Estimated by a model fitted to DFT

{"compound": "tetragonal TiAl(001)/cubic NaCl(100)", "method": "estimated r2SCAN+rVV10", "remark": "this method failed a lab check: work of separation", "interfacial work of separation [J m⁻²]": 0.4}
{"compound": "bct In(110)/cubic Co2MnSi(110)", "method": "estimated r2SCAN+rVV10", "interfacial work of separation [J m⁻²]": 2.2}
{"compound": "trigonal NiTe2(0001)/cubic FeNi3(111)", "method": "estimated r2SCAN+rVV10", "interfacial work of separation [J m⁻²]": 2.1}
{"compound": "orthorhombic PtSi(011)/cubic Ir(100)", "method": "estimated r2SCAN+rVV10", "interfacial work of separation [J m⁻²]": 4.4}
{"compound": "B2 NdZn(110)/cubic TbNiSb(110)", "method": "estimated r2SCAN+rVV10", "remark": "this method failed a lab check: work of separation", "interfacial work of separation [J m⁻²]": 2.2}
{"compound": "B2 TmTl(110)/orthorhombic GdAlO3(110)", "method": "estimated r2SCAN+rVV10", "remark": "this method failed a lab check: work of separation", "interfacial work of separation [J m⁻²]": 1.8}
{"compound": "CuZn(110) deposited on β-gallia-structured Al2O3(100)", "method": "estimated r2SCAN+rVV10", "remark": "this method failed a lab check: a work of adhesion's change between two substrates", "interfacial work of separation [J m⁻²]": 0.5}
{"compound": "C2/m Nb2Se(100) on P4/nmm LiOH(001)", "method": "estimated r2SCAN+rVV10", "remark": "this method failed a lab check: work of separation", "interfacial work of separation [J m⁻²]": 0.4}
{"compound": "hexagonal La(0001)/cubic Ir(100)", "method": "estimated r2SCAN+rVV10", "interfacial work of separation [J m⁻²]": 4.8}
{"compound": "monoclinic HgCdO2(11-1)/monoclinic MgV2O6(001)", "method": "estimated r2SCAN+rVV10", "interfacial work of separation [J m⁻²]": 0.9}
{"compound": "cubic Fe(110)/tetragonal Nb3B2(111)", "method": "estimated r2SCAN+rVV10", "interfacial work of separation [J m⁻²]": 5}
{"compound": "trigonal Sb2Te(0001)/hexagonal Be(0001)", "method": "estimated r2SCAN+rVV10", "interfacial work of separation [J m⁻²]": 0.8}